Neural-network predictions for real and hypothetical materials (not first-principles results)

an ML model of the study of a defect (r2SCAN, against HSE06's band edges) run on monoclinic GaV3O9 (space group C2/c), Mo_{V} (remark: further charges may be stable) finished: defect's formation energy in mid-gap, under the growth that favours it = -0.53 eV
ML-HSE06 run on triclinic CuZn3InS5 (space group P1), Co_{Zn} (remark: further charges may be stable) finished: transition level above valence band (+1/0) = 0.01 eV
ML-HSE06 run on triclinic CuHfF6 (space group P-1), (001) surface, from the bulk band edges finished: ionization potential = 9.80 eV
ML-r2SCAN+rVV10 run on bilayer LuSbSe3 (remark: this method failed a lab check) finished: work of separation = 0.286 J/m²
ML-r²SCAN run on amorphous SiO2/HfO2 with a mixed-oxide dipole layer (50% Pm, 50% Y) (remark: a learned potential made the glass; this method failed a lab check; the HfO2 is largely crystalline) finished: threshold shift = -0.484 V
ML-r²SCAN run on rhombohedral Ba8AgAu3 (space group R-3m), (11-23) surface finished: work function = 2.43 eV
ML-r2SCAN+rVV10 run on non-crystalline SiBAlON (16 at.% Si, 13.7 at.% B, 8.4 at.% Al, 55 at.% O and 6.8 at.% N) (remark: a learned potential made the glass) finished: density = 2.26 g/cm³
ML-r2SCAN with HSE06 band edges run on ScIr2 contact to 4H-SiC (000-1) (remark: this method failed a lab check) finished: electron barrier = 1.09 eV
ML-HSE06 run on tetragonal Ba4NdErSb2O12 (space group I4/m) finished: energy of formation = -2.74 eV per atom
ML-r2SCAN+rVV10 with HSE06 band edges run on Na (110)/Ca-terminated orthorhombic perovskite-structured CaSnO3 (010) finished: electron barrier = 0.20 eV
ML-vdW-DF-cx run on triclinic ordered ZrTlSbTe0.25Se0.5S0.25 (space group P-1) finished: estimated band gap = 0.00 eV
ML-r2SCAN with HSE06 band edges run on PtCoO2 contact to diamond (001) (remark: this method failed a lab check) finished: electron barrier = 3.66 eV
ML-r²SCAN run on LaCoRuP2 (space group I-4m2) finished: plasma frequency = 4.01 eV
ML-r²SCAN run on rhombohedral LaSc2Co9 (space group R-3m) finished: estimated band gap = 0.00 eV
ML-r2SCAN+rVV10 run on cubic LiCl (100) on cubic LaAlO3 (110) (remark: this method failed a lab check) finished: work of separation = 0.70 J/m²
ML-r²SCAN run on RhIn contact to diamond (110) finished: interface energy = 4.45 J/m²
ML-r2SCAN+rVV10 run on non-crystalline S-Te-Ti-Se (34 at.% Te, 24 at.% Ti and 7 at.% Se, balance S) (remark: a learned potential made the glass) finished: density = 4.38 g/cm³
ML-r2SCAN+rVV10 run on Fm-3m ScSe(100) on R-3c CaCO3(0001) (remark: this method failed a lab check) finished: work of separation = 0.64 J/m²
ML-r²SCAN run on monoclinic ordered Sn0.25Ge2.75N4 (space group Pm), (201) surface finished: surface energy = 1.77 J/m²
ML-r2SCAN+rVV10 run on non-crystalline La-Hf-Zr-O (cation ratio La:Hf:Zr = 82:14:4) (remark: a learned potential made the glass) finished: density = 6.63 g/cm³
ML-r2SCAN with hybrid band edges run on a-Pr2O5/4H-SiC insulator-semiconductor interface (remark: a learned potential made the glass; this method failed a lab check; 4f levels left out) finished: electron barrier = 0.26 eV
ML-r²SCAN run on monoclinic MgIn3Cu4Ni12Ge12 (space group P21/m) finished: shear modulus = 53 GPa
ML-r²SCAN run on orthorhombic ZrSbAl2 (space group Pmmm) finished: plasma frequency = 5.47 eV
ML-r²SCAN run on Mg9Pa4Sb2O24 (space group Amm2) finished: electronic permittivity by r2SCAN = 3.83
an ML model of a dielectric-dependent hybrid + SOC run on interface of KNbO3 with Sr0.5Ca0.5Sn0.25Ti0.75O3 on LaGa0.5Y0.5O3(001) (remark: this method failed a lab check) finished: electron barrier from the first layer into the second = 0.79 eV
ML-r²SCAN run on Cr3H2 (space group Cmcm), (021) surface finished: work function = 4.29 eV
ML-r²SCAN run on Sc12In3Pt (space group P4/mmm) finished: plasma frequency = 2.06 eV
ML-r²SCAN run on hexagonal Er3CuSiS7 (space group P63), (10-12) surface, from the bulk band edges (remark: 4f levels left out) finished: ionization potential = 5.25 eV
ML-r2SCAN+rVV10 with HSE06 band edges run on orthorhombic Zn2SnO4 (101) [spinel (111)] on an orthorhombic Y3TaO7 (010) substrate finished: valence offset (film less substrate) = -0.10 eV
ML-r²SCAN run on trigonal NaCaLuF6 (space group P3), (11-20) surface finished: surface energy = 0.74 J/m²
ML-r²SCAN run on LaRh3 on InAs(110) finished: interface energy = -0.35 J/m²
ML-HSE06 run on Bi2Ta4O13 (space group Cmc21) finished: estimated band gap = 4.16 eV